fwiw the ML-estimated tensile modulus of Na5Lu4Ti4AlO18 is 130 GPa
fwiw the ML-estimated tensile modulus of FeCoIr is 257 GPa